compound  space group  functional  remark  result
ordered In$_{1.5}$Al$_{0.5}$S$_3$  I4$_1$/amd, #141  ML-r2SCAN+rVV10  -  estimated band gap 1.48 eV
Y9PaCrAs3O26  P21/m  ML-r²SCAN  -  m$_h$* 14.7 mₑ
FeO$_6$ScSn  P4$_2$nm, #102  ML-r2SCAN+U  -  bulk modulus 191 GPa
Ge$_3$O$_5$(213)  I4/mcm, #140  ML-r²SCAN  -  E$_{surf}$ 0.31 J m⁻²
B$_2$Hf$_2$O  R$\bar{3}$m, #166  ML-r²SCAN  -  bulk resistivity at room temperature 17.3 micro-ohm cm
Rb2CdSn2S4  Iba2  ML-r²SCAN  -  estimated band gap 1.61 eV
indium(101) [I4/mmm] on top of niobium phosphide (101) [I4$_1$md]  -  ML-r2SCAN+rVV10  this method failed a lab check  work of separation W$_{sep}$ 1.90 J m⁻²
chromium tetraboride (101) [Pnnm]/Ca$_4$As$_2$O(101) [I4/mmm] Schottky contact  -  ML-r2SCAN+rVV10 with HSE06 band edges  this method failed a lab check  n-type Schottky barrier height 0.83 eV